Neural-network predictions for real and hypothetical materials:

FePt2Al4 (space group R-3m) was studied in ML-r2SCAN, where its resistivity ρ at 300 K equals 13.3 μΩ·cm.

ScBa<sub>2</sub>Ge<sub>2</sub>N<sub>2</sub> (space group Cmmm) was studied in ML-PBEsol, where its resistivity ρ at 300 K equals 45.8 μΩ·cm.

LiZn3Ga (space group Cmcm) was studied in ML-PBEsol+SOC, where its resistivity ρ at 300 K equals 10.9 μΩ·cm.

Within ML-PBEsol, Zn<sub>2</sub>Si<sub>4</sub>Ni<sub>3</sub>Ge (space group F-43m) is found to have a resistivity ρ at 300 K of 10.0 μΩ·cm.

Within ML-r2SCAN, Ba<sub>6</sub>Sb<sub>2</sub>N (space group Cmce) is found to have a resistivity ρ at 300 K of 179 μΩ·cm.

AuRhGe<sub>2</sub> (space group R-3m) was studied in ML-PBEsol+SOC, where its resistivity ρ at 300 K equals 26.0 μΩ·cm.

Within ML-r2SCAN, SnLa<sub>4</sub>Te<sub>3</sub> (space group P2/c) is found to have a resistivity ρ at 300 K of 30.3 μΩ·cm.

Within ML-PBEsol, PtCo<sub>3</sub> (space group Fm-3m) is found to have a resistivity ρ at 300 K of 3.85 μΩ·cm.

In26CN27 (space group F-43m) was studied in ML-PBEsol, where its resistivity ρ at 300 K equals 37.0 μΩ·cm.

Sc2Mg3Zr (space group P4/mmm) was studied in ML-PBEsol+SOC, where its resistivity ρ at 300 K equals 44.1 μΩ·cm.

GeSbTe<sub>3</sub> (space group R3m) was studied in ML-r2SCAN, where its resistivity ρ at 300 K equals 51 μΩ·cm.

W<sub>4</sub>Ge (space group I4/m) was studied in ML-r2SCAN, where its resistivity ρ at 300 K equals 27.1 μΩ·cm.